FrTlCl2 (R-3m) | ML-r2SCAN+rVV10 | effective mass of conduction electrons within the a–b plane: 0.49 m_e
CaSiN2 (I-42d) | ML-DFT-r2SCAN | effective mass of conduction electrons within the a–b plane: 1.50 m_e
Ba2PdNbO6 (I4/m) | ML-r2SCAN+U | effective mass of conduction electrons within the a–b plane: 1.09 m_e
Li2AlTlPb3S6O4 (I-4, no. 82) | ML-r2SCAN+rVV10 | effective mass of conduction electrons within the a–b plane: 0.41 m_e
Li9YHg3Ge3Se15 (R-3, no. 148) | ML-DFT-r2SCAN | effective mass of conduction electrons within the a–b plane: 0.37 m_e
Sc3SBr7 (P3m1, no. 156) | ML-r2SCAN+rVV10 | effective mass of conduction electrons within the a–b plane: 1.74 m_e
Ba2SrNi6As6O24 (R-3, no. 148) | ML-r2SCAN+U | effective mass of conduction electrons within the a–b plane: 0.50 m_e
K2TlMn2Cl7 (I4/mmm, no. 139) | ML-r2SCAN+U+rVV10 | effective mass of conduction electrons within the a–b plane: 2.04 m_e